Estimates for ideal, clean interfaces

Fm-3m GeTe(110) on Ama2 Sr2GeSe4(010) | estimated r2SCAN+rVV10 | interface separation energy 0.5 J/m²
Ni<sub>3</sub>Si(111) on a Pb(100) substrate | estimated r2SCAN+rVV10 | interface separation energy 2 J/m²
P-3m1 ZrTe2(0001) on Pnma ZrGe(001) | estimated r2SCAN+rVV10 | interface separation energy 1 J/m²
P-3m1 Sm2O2S(0001) on F-43m ZnS(111)B | estimated r2SCAN+rVV10 | interface separation energy 0.6 J/m²
MoSi<sub>2</sub>(001) on a TaB<sub>2</sub>(10-11) substrate | estimated r2SCAN+rVV10 | interface separation energy 2.6 J/m²
In(101)/β-gallia-structured Ga<sub>2</sub>O<sub>3</sub>(100) interface | estimated r2SCAN+rVV10 (remark: this method failed a lab check: a work of adhesion's change between two substrates) | work of interfacial separation per unit area 0.5 J/m²
Be(10-11) on a Cu<sub>3</sub>Al(021) substrate | estimated r2SCAN+rVV10 | interface separation energy 3.3 J/m²
Pm-3m TaIr3(100) on I4/m Zr5Te4(110) | estimated r2SCAN+rVV10 | interface separation energy 2.7 J/m²
P6/mmm VB2(10-11) on P63/mmc AlTi4N3(0001) | estimated r2SCAN+rVV10 | interface separation energy 5 J/m²
cubic TaN(100) on a TiNiSn(110) substrate | estimated r2SCAN+rVV10 (remark: this method failed a lab check: work of separation) | interface separation energy 2.5 J/m²
Ba<sub>2</sub>NF(0001) on a NaHoS<sub>2</sub>(0001) substrate | estimated r2SCAN+rVV10 | interface separation energy 0.5 J/m²
hexagonal Co(10-11) on a Cu<sub>2</sub>CdGeTe<sub>4</sub>(110) substrate | estimated r2SCAN+rVV10 (remark: this method failed a lab check: work of separation) | interface separation energy 1.9 J/m²
Cr<sub>3</sub>Si(111) on a TiB<sub>2</sub>(0001) substrate | estimated r2SCAN+rVV10 | interface separation energy 6 J/m²
P4/mmm TiAl(101) on R-3c Al2O3(0001) | estimated r2SCAN+rVV10 (remark: this method failed a lab check: work of separation) | interface separation energy 1.5 J/m²
YNi<sub>2</sub>(111) on a Cu<sub>3</sub>Al(100) substrate | estimated r2SCAN+rVV10 | interface separation energy 3.2 J/m²
SrMoO<sub>4</sub>(001) on a hexagonal Si<sub>3</sub>N<sub>4</sub>(0001) substrate | estimated r2SCAN+rVV10 | interface separation energy 2.2 J/m²